ML estimates for real and hypothetical materials (not simulated directly):

Calculations on Sn4BiTe3 (#139) with ML-r²SCAN+rVV10 yield a shear modulus of elasticity of 20.6 GPa.
With ML-r²SCAN with hybrid band edges, we obtain for a-ZrO2/1L tungsten disulfide (remark: a learned potential made the glass; this method failed a lab check) an electron barrier height of 1.41 eV.
With ML-r²SCAN+rVV10, we obtain for Fm-3m LiBr(100) on P63/mmc YCuO2(11-22) (remark: this method failed a lab check) a work of separation per unit area of 0.82 J m⁻².
Calculations on monolayer HfSe2 on Mg(10-10) with ML-r²SCAN+rVV10 yield a rigid work of separation of 0.64 J m⁻².
With ML-HSE06 + SOC, we obtain for the Hg0.5625Cd0.4375S0.75Se0.25/magnesium selenide interface, pseudomorphic on Zn0.25Mg0.75S(110) (remark: this method failed a lab check) a valence band offset (Hg0.5625Cd0.4375S0.75Se0.25 relative to MgSe) of 0.85 eV.
With ML-r²SCAN with HSE06 band edges, we obtain for a F_O center in La2Ta3O8S2 (#58) (in the growth environment that most promotes this defect) (remark: further charges may be stable) a formation energy with the Fermi level at midgap of 1.09 eV.
Calculations on cubic strontium titanate (110)/tetragonal HgCdTe2(001) [zincblende (100)] with ML-r²SCAN+rVV10 with HSE06 band edges yield a valence band offset (SrTiO3 relative to HgCdTe2) of -2.24 eV.
Calculations on ruthenium diboride deposited on Ga2AsSb(001) with ML-r²SCAN yield an interfacial energy of 1.35 J m⁻².
Calculations on a V_Se× center in ZnBe2Se3 (#9) (Se-rich conditions) with ML-r²SCAN+rVV10 yield a formation energy of 4.03 eV.
With ML-r²SCAN+rVV10, we obtain for C11H20N2O4 (#158) a hole effective mass mh* of 9.6 m0.
Calculations on Nb5N6 (#193) with ML-r²SCAN yield an intrinsic resistivity at 300 K of 149 micro-ohm cm.
With ML-r²SCAN+rVV10, we obtain for amorphous Te0.62Bi0.19Y0.19 (remark: a learned potential made the glass) a Young's modulus of elasticity of 27.7 GPa.
Calculations on Er2Al3Ag3S10 (#26) (at 300 kelvin) with ML-r²SCAN yield a monoisotopic lattice thermal conductivity of 0.78 W/mK.
With ML-r²SCAN, we obtain for a (100)-oriented surface of ZnIn2O4 (#227) (from the bulk band edges) a VBM depth below vacuum of 6.34 eV.
Calculations on C8H7BrO4 (#14) with ML-HSE yield an estimated Eg of 3.73 eV.
With ML-r²SCAN, we obtain for K2Mn2S3 (#15) a bulk modulus of 32.4 GPa.
With ML-r²SCAN+rVV10, we obtain for a cubic aluminum arsenide (110)/hexagonal molybdenum disulfide (0001) junction (remark: this method failed a lab check) a work of separation per unit area of 0.23 J m⁻².
With ML-r²SCAN+rVV10, we obtain for 2L-Ta3BiSe8 (remark: this method failed a lab check) a separation energy per unit area of 0.330 J m⁻².
Calculations on a (210)-oriented surface of ZrCaGe (#62) with ML-r²SCAN yield a *CH3 adsorption energy ΔE from r2SCAN of -0.23 eV.
Calculations on NaTi2(PO4)3 (R-3c) with ML-r²SCAN yield a static dielectric constant κ of 13.8.
With ML-r²SCAN, we obtain for Ru alloyed with H (T = 600 K) a free energy of grain boundary segregation of -0.50 eV.
Calculations on a-BSmO3/Si3Ge with ML-r²SCAN with hybrid band edges (remark: a learned potential made the glass; this method failed a lab check; 4f levels left out) yield an electron barrier height of 2.57 eV.
Calculations on KAgF4 (#140) with ML-r²SCAN yield a hole effective mass mh* of 6.6 m0.
With ML-r²SCAN+rVV10, we obtain for a (11-20)-oriented surface of Mg4Te3Po (#160) a VBM depth below vacuum of 5.74 eV.